GaAs–In0.3125Al0.6875As0.375P0.625 heterointerface grown on GaAs(001) by ML-HSE06 with spin–orbit coupling (remark: this method failed a lab check) => conduction-band edge of In0.3125Al0.6875As0.375P0.625 above that of GaAs 0.11 eV
Y4Ta2Ti3B2C2 [No. 146] by ML-r2SCAN => formation energy per atom -0.38 eV atom⁻¹
Bi48Nb9Se43 glass (at.%) by ML-r2SCAN (remark: a learned potential made the glass) => ε_s 31.2
HoNiSb(110) contacted by Pd(111), fit 2 by ML-r2SCAN+rVV10 with HSE06 band edges (remark: this method failed a lab check; 4f levels left out) => barrier height Φ_Bn 0.20 eV
Nb3Ir2CuInSb2 [Imm2], (130) surface by ML-PBEsol => surface energy σ 1.92 J/m^2
AgIn2PS2 [No. 2] by ML-r2SCAN+rVV10 (remark: without LO-TO splitting) => top zone-centre optical mode 374 1/cm
amorphous Ge25As35Te36Se4 by ML-r2SCAN+D3 (remark: a learned potential made the glass) => estimated band gap excluding tail states 1.08 eV
(Ta2O5)0.208(SiO2)0.39(TiO2)0.352(Y2O3)0.05 glass by an ML model of a learned potential => density 4.64 g cm⁻³
(GeO2)0.447(Y2O3)0.168(ZnO)0.311(Al2O3)0.075 glass by ML-r2SCAN+rVV10 (remark: a learned potential made the glass) => energy of formation from the elements -2.49 eV atom⁻¹
LiCl·2H2O [P21/c] by ML-r2SCAN and r2SCAN+rVV10 => high-frequency relative permittivity 2.27
Li2UO4 [Pnma] by ML-r2SCAN => formation energy per atom -2.89 eV atom⁻¹
Al15Ge16WO48 [No. 149] by ML-r2SCAN+U => valence-band hole effective mass 14.5 m₀
Na2LiTi6Ag9Te18 [No. 157] by ML-r2SCAN+rVV10 => estimated band gap 0.29 eV
AcO_x-inserted amorphous SiO2/HfO2 at a cation dose of 3.6×10¹⁴ cm⁻² by ML-r2SCAN (remark: a learned potential made the glass; this method failed a lab check; the HfO2 is largely crystalline) => threshold voltage shift ΔV_th -0.599 V
NiAl(110) deposited on β-YF3-structured YF3(001) by ML-r2SCAN+rVV10 with HSE06 band edges => barrier height Φ_Bn 3.84 eV
In [I4/mmm], dilute Ru solute by ML-r2SCAN => enthalpy of dissolution of the solute from its elemental form 1.27 eV
BeTiN2 [No. 160] by ML-r2SCAN+rVV10 => formation energy per atom -1.44 eV atom⁻¹
NaCl(110)/MgO(100) interface by ML-r2SCAN+rVV10 (remark: this method failed a lab check) => W_sep 0.30 J/m^2
titanium disilicide [No. 63], vacancy-mediated silicon self-diffusion, path: the easiest by ML-r2SCAN on a learned potential's paths => E_mig 0.33 eV
Hg2HSBr [No. 107] by ML-HSE06 => estimated band gap 2.28 eV
Ag5Au3S4 [No. 1], gold-on-silver antisite defect, in the growth that favours it most by ML-r2SCAN+rVV10 with HSE06 band edges (remark: further charges may be stable) => ΔH_f (E_F = E_VBM + E_g/2) 0.26 eV
Cs2NaAlP2 [No. 72] by ML-HSE06 => estimated band gap 2.18 eV
Sc8AlSiPd5Pt5 [P-1] by ML-r2SCAN => shear elastic modulus 39.6 GPa
AuSc6Se5 [C2/m], Au migration by the interstitial mechanism, path: the easiest by ML-r2SCAN on a learned potential's paths => E_mig 0.54 eV